The following values are all machine-learning estimates of the named functional's results, rather than calculations or measurements. Some random noise has been added.

With surrogate r2SCAN+rVV10, the work of separation (relaxed, with the impurity staying on whichever surface gives the lower energy) for Al3Sc(111) on SiC(11-20) (4H structure) with an amount of C equivalent to 0.56 ML between them (remark: this method failed its lab check) is 2.97 J/m2.
The table lists the surrogate r2SCAN+rVV10 relaxed adhesion energy (work per area to split the interface, minimized over which surface keeps the impurity) for the interface between Li(110) and wurtzite-type ZnO(10-10) containing Mn impurities at 1.3e15 cm⁻² (remark: this method failed a lab check: a work of adhesion's change between two substrates) as 1.52 J/m2.
[surrogate r2SCAN] The relaxed work of separation (impurity left on the energetically preferred surface) for a layer of Fe(110) on a substrate of O-ended PdCoO2(0001) (delafossite structure) with 2.9e14 atoms/cm² of H sandwiched between them (remark: not checked against measurements) is 2.90 J/m².
Note on a layer of Os(0001) on a substrate of wurtzite-type ZnO(10-10) with C at 11.9 atoms per nm² sandwiched between them (remark: not checked against measurements): impurity-modified work of separation with surrogate r2SCAN is about 1.20 J/m2.
According to surrogate r2SCAN, the relaxed work of separation (cost per unit area of detaching the film, with the impurity on the more favourable face) for the Sn(100)/B-ended ZrB2(0001) (aluminium diboride structure) interface with 5.3e14 Mg atoms per square centimetre (remark: not checked against measurements) equals 1.13 J/m².
Entry for a film of Cu(111) on M′-fergusonite-type YTaO4(010) with Mg at an areal density of 4.7 nm^-2 at the interface (remark: this method failed a lab check: a work of adhesion's change between two substrates): surrogate r2SCAN+rVV10 interfacial work of separation (both surfaces relaxed, impurity retained by the one that binds it more strongly) = 0.9 J/m2.
[surrogate r2SCAN+rVV10] The relaxed separation work for an interface holding 1/2 ML of Cl between TiN(001) and tungsten carbide-type TaN(10-10) (remark: this method has passed no lab check, and failed one on pairs that react) is about 2.2 J/m².
What does surrogate r2SCAN give for the impurity-modified work of separation of W(110) in contact with rutile-type IrO2(100) across an interface containing S impurities at 2.4e14 cm⁻² (remark: not checked against measurements)? about 2.8 J/m².
As for Ru(0001) on MgGa2O4(001) (spinel structure) with F at 0.71 monolayer coverage trapped beneath the film (remark: not checked against measurements), the work of separation after relaxation with surrogate r2SCAN comes out at 0.32 J/m².
Estimated separation energy per unit area (after relaxation, impurity kept on the side that minimizes the energy) for Ag(111)/IrO2(110) (rutile structure) with O at a coverage of 0.94 ML between film and substrate (remark: not checked against measurements) (surrogate r2SCAN): 1.2 J/m2.
This section concerns the Cu(111)/B-ended aluminium diboride-type TaB2(0001) boundary decorated with 1.1e15 atoms/cm² of N (remark: this method has passed no lab check, and failed one on pairs that react), whose separation energy per unit area (after relaxation, impurity kept on the side that minimizes the energy) in surrogate r2SCAN+rVV10 is 0.83 J/m2.
